Calculated results with some random noise added

With approximate HSE06, we obtain for P migration by the interstitial mechanism in Si2N2O in Cmc21 (orthorhombic, charge +1) an energy barrier for migration along [0 0 1] of 1.02 eV.
Calculations on a vacant oxygen site neighboring oxygen-site fluorine in ferroelectric orthorhombic HfO₂ with approximate HSE06 yield an association energy (energy cost of separating the pair) for (F(O)–Va(O))[3-] from F(O)[1-] + Va(O)[2-] of 1.06 eV.
Calculations on C on Si's site next to a vacancy of Si in 4H-SiC in P63mc with approximate HSE06 (remark: C_Si–v_Si can rearrange into a lower defect) yield a (2-/3-) defect level above the top of the valence band of 2.66 eV.
Calculations on Ca on Al's site next to a vacancy of O in alpha-Al2O3 in R-3c with approximate HSE06 yield an association energy (energy cost of separating the pair) for (Ca(Al)–Va(O))[2+] from Ca(Al)[0] + Va(O)[2+] of 1.52 eV.
With approximate HSE06, we obtain for zirconium-site yttrium neighboring oxygen-site nitrogen in monoclinic ZrHfO₄ in Pc, no. 7 (an ordered alloy) an association energy (energy cost of separating the pair) for (N(O)–Y(Zr))[2+] from N(O)[3+] + Y(Zr)[1-] of 1.12 eV.
With approximate HSE06, we obtain for a germanium-vacancy complex in diamond cubic Si in Fd3̄m, no. 227 (remark: the host may rearrange around Ge_Si–v_Si(-2)) a (1-/2-) defect level above the top of the valence band of 1.11 eV.
With approximate r2SCAN, we obtain for Ge migration by the interstitial mechanism in BN in P63/mmc (hexagonal, charge 0, unpaired electrons: 2) an energy barrier for migration within the (0 0 1) plane of 0.21 eV.
Calculations on Mo migration by the interstitial mechanism in ZrO2 in P21/c (monoclinic, charge +2, unpaired electrons: 2) with approximate r2SCAN (remark: In HSE06 the form with 0 unpaired electrons is 0.13 eV lower, and its own barrier is 3.35 eV) yield an energy barrier for migration along [1 0 1] of 2.34 eV.
Calculations on interstitial nitrogen neighboring nitrogen-site sulfur in wurtzite AlN with approximate HSE06 yield a (1+/0) defect level above the top of the valence band of 1.02 eV.
With approximate HSE06, we obtain for indium-site tin neighboring a phosphorus-on-indium antisite in zincblende InP an association energy (energy cost of separating the pair) for neutral pair from neutral constituents of 0.31 eV.
With approximate HSE06, we obtain for F on O's site next to N on O's site in cubic Sc2O3 in Ia-3 a (3+/2+) defect level above the top of the valence band of 1.07 eV.
Calculations on Al on Si's site next to a vacancy of O in ZrSiO4 in I41/amd with approximate HSE06 yield a (2+/1+) defect level above the top of the valence band of 0.64 eV.
Calculations on interstitial oxygen neighboring gallium-site germanium in beta-Ga₂O₃ in C2/m, no. 12 with approximate HSE06 yield an association energy (energy cost of separating the pair) for Fermi level at the host's own trapped hole's level of -0.3 eV.
With approximate HSE06, we obtain for a vacant gallium site neighboring gallium-site magnesium in zincblende GaAs (remark: Mg_Ga–v_Ga(0) can rearrange into a lower defect; the host may rearrange around Mg_Ga–v_Ga(0); Mg_Ga–v_Ga can rearrange into a lower defect; v_Ga can rearrange into a lower defect) an association energy (energy cost of separating the pair) for neutral pair from neutral constituents of 1.02 eV.
With approximate HSE06, we obtain for hydrogen at an interstitial site neighboring silicon-site germanium in β-Si₃N₄ in P6₃/m, no. 176 (remark: some electrons of Ge_Si–H_i(-3) may be the host's own) an association energy (energy cost of separating the pair) for (Ge(Si)–Hᵢ)[3-] from Ge(Si)[2-] + Hᵢ[1-] of -1.26 eV.
Calculations on gallium-site indium neighboring gallium-site germanium in wurtzite GaN in P6₃mc, no. 186 with approximate HSE06 yield an association energy (energy cost of separating the pair) for EF = Ev + Eg/2 of -0.11 eV.
Calculations on a vacancy of Cd next to interstitial H in zinc-blende CdTe in F-43m with approximate HSE06 yield a (1+/1-) defect level above the top of the valence band of 0.56 eV.
With approximate r2SCAN, we obtain for the magnesium–vacancy pair moving on the tin sublattice in rutile SnO₂ in P4₂/mnm, no. 136 (q = -6) (remark: r2SCAN's barrier changed by -0.51 eV from the smaller supercell to the larger, so it may not be converged in the cell's size; The guest and the vacancy have formal charges of one sign, so they may repel, and be kept together only by the definition; In r2SCAN a form with the empty site further from the guest, or the host further rearranged, lies up to 1.0 eV below the lowest compact form; In r2SCAN, at the lowest form, a mostly filled level lies 0.35 eV above the host's conduction edge, so with that method's gap the defect may not hold this charge there) a migration energy (Em) for three-dimensional transport of 1.7 eV.
With approximate HSE06, we obtain for Ag migration by the interstitial mechanism in GeO2 in P42/mnm (rutile, charge +1) an energy barrier for migration along [0 0 1] of 0.1 eV.
With approximate HSE06, we obtain for oxygen-site nitrogen neighboring zinc-site indium in B4 ZnO an association energy (energy cost of separating the pair) for n-type limit, EF = Ec of 0.61 eV.
Calculations on He migration by the interstitial mechanism in TiC in Fm-3m (rock-salt) with approximate r2SCAN yield a migration energy (Em) for three-dimensional transport of 0.92 eV.
With approximate HSE06, we obtain for a zinc-on-gallium antisite neighboring a zinc-on-gallium antisite in monoclinic ZnGaInO₄ in P2/m, no. 10 (an ordered alloy) an association energy (energy cost of separating the pair) for (Zn(Ga)–Zn(Ga))[1+] from Zn(Ga)[0] + Zn(Ga)[1+] of 0.07 eV.
Calculations on fluorine at an interstitial site neighboring oxygen-site sulfur in alpha-quartz SiO₂ with approximate HSE06 (remark: F_i can rearrange into a lower defect) yield an association energy (energy cost of separating the pair) for neutral pair from neutral constituents of 1.84 eV.
Calculations on As on Ge's site next to S on Ge's site in diamond-cubic Ge in Fd-3m with approximate HSE06 yield an association energy (energy cost of separating the pair) for n-type limit, EF = Ec of 1.04 eV.